According to ML-r²SCAN with hybrid band edges, a film of a-Sn₀.₇Hf₀.₃O₂ on GaN (remark: a learned potential made the glass; this method failed a lab check) has a conduction band offset (Sn₀.₇Hf₀.₃O₂ relative to GaN) of -0.52 eV. According to ML-r²SCAN with HSE06's shift, non-crystalline 34.2La₂O₃–25.6Ta₂O₅–29.1ZrO₂–11.1Al₂O₃ (mol%) (remark: a learned potential made the glass; this method failed a lab check) has an estimated Tauc-plot optical bandgap of 5.13 eV. According to ML-HSE06+SOC, the Mg₀.₃₁₂₅Zn₀.₆₈₇₅O/In₀.₁₂₅Al₀.₈₇₅N heterojunction, (0001) orientation, at the in-plane lattice constant of GaN (remark: this method failed a lab check) has a VBO (Mg₀.₃₁₂₅Zn₀.₆₈₇₅O relative to In₀.₁₂₅Al₀.₈₇₅N) of 0.25 eV. At the ML-r²SCAN+rVV10 level, the (0 0 1) AgAs₂Ga₃Te₂ surface (P4̄m2) shows an ionisation energy of 4.80 eV. At the ML-r²SCAN level, iron platinum silicide (FePt₁₂Si₃) (Pmm2) shows a plasma energy ħω_p of 3.14 eV. According to ML-r²SCAN+U, the (0 1 1) surface plane of aluminum copper oxide (AlCuO₃) (Ibca) has a surface formation energy of 1.29 J/m². According to ML-r²SCAN+rVV10 on a learned potential's paths, chlorine vacancy hopping in vanadous chloride (VCl₂) (C2/m) (path: the easiest) has an E_m of 0.92 eV. At the ML-r²SCAN+rVV10 level, In2Sn2O5 (P-3m1) shows an estimated electronic band gap of 0.00 eV. According to ML-r²SCAN, scandium niobium silicide (ScNbSi₂) (P2₁/m) has a compression modulus of 147 GPa. According to ML-r²SCAN+rVV10, C6H8NiN2O4S (Cmcm) has a hole eff. mass of 4.1 mₑ. According to ML-r²SCAN, Cs₄F₁₄HfSb₂ (P1̄) has an ε_∞ of 2.31. According to ML-r²SCAN with hybrid band edges, a film of a-Ba₀.₉Sc₀.₁S₁.₀₅ on 4H-SiC (remark: a learned potential made the glass; this method failed a lab check) has a conduction band offset (Ba₀.₉Sc₀.₁S₁.₀₅ relative to 4H-SiC) of -0.08 eV. According to ML-r²SCAN with HSE06 band edges, YCu2 on GaAs(001) (remark: this method failed a lab check) has a Schottky barrier height for electrons of 0.29 eV. According to ML-r²SCAN, MoO₆Te (P2₁/c) has an ion-clamped dielectric constant (r²SCAN) of 5.66. At the ML-r²SCAN+rVV10 level, the MgF₂ (110) [P4₂/mnm]/AgCl (100) [Fm3̄m] interface (remark: this method failed a lab check) shows a work of interfacial separation of 0.41 J/m². According to ML-r²SCAN, Sr2YBiO6 (R-3) has an estimated electronic band gap of 2.90 eV. According to ML-r²SCAN with HSE06 band edges, the Sm/InGaAs₂ (001) metal-semiconductor junction (remark: this method failed a lab check; 4f levels left out) has a Schottky barrier height for electrons of -0.41 eV. According to ML-r²SCAN+D3, non-crystalline Ga₉S₁₁Se₇₂Te₈ (remark: a learned potential made the glass) has a formation energy per atom of -0.04 eV atom⁻¹. At the ML-r²SCAN level, the (1 1 1) surface plane of rubidium trifluorocadmate (RbCdF₃) (Pm3̄m) shows an ionisation energy of 6.55 eV. At the ML-r²SCAN level, the Cr–P exchange defect in chromium diphosphide (CrP₂) (Cmc2₁) (charge: 0) shows a formation energy of a close antisite pair of 3.87 eV. According to ML-r²SCAN with HSE06 band edges, Te on S's site in Cu2ZnSiTe3S (Cm) (in the growth that favours it most) (remark: further charges may be stable) has a formation energy with the Fermi level at midgap of -0.12 eV. According to ML-r²SCAN with HSE06 band edges, the VP/ZnO (0001) metal-semiconductor junction (remark: this method failed a lab check) has a Schottky barrier height for electrons of -0.28 eV. At the ML-r²SCAN level, HfZn2 on AlGaAs2(110) shows an interface energy E_int of 0.58 J/m². At the ML-r²SCAN level, BaCLaO₆Sc (R3) shows a ΔH_f of -3.07 eV atom⁻¹. At the ML-r²SCAN+rVV10 with HSE06 band edges level, TiN (001) in contact with CeO₂ (110) (fluorite type) shows a Schottky barrier height for electrons of 0.72 eV. According to ML-r²SCAN+rVV10, amorphous Mo50Ir29C21 at 3.429 g/cm³ (remark: a learned potential made the glass) has a Young's modulus E of 441 GPa. At the ML-r²SCAN+rVV10 level, non-crystalline 59ZnO–20.5Ga₂O₃–20.5MgO (mol%) (remark: a learned potential made the glass) shows a gravimetric density of 4.97 g/cm3. According to ML-r²SCAN, the (1 0 1) intermetallic LiZr₂Ta₄Ga₂ surface (Pmmm) has a vacuum work function of 3.74 eV. At the ML-r²SCAN level, the (1 0 1) Ga₅GeMg surface (P4/mmm) shows a vacuum work function of 4.08 eV. At the ML-r²SCAN+D4 level, the (001) surface of Ge5Sr6 (C2/m) shows a vacuum work function of 2.54 eV. According to ML-r²SCAN+rVV10, monolayer HfSe2 on In(101) has an unrelaxed work of adhesion of 0.48 J/m². According to ML-r²SCAN, cesium iridium zinc hydride (CsIrZnH₆) (P312) (at 300 kelvin) has an isotope-pure lattice thermal conductivity (LTC) of 2.70 W m⁻¹ K⁻¹.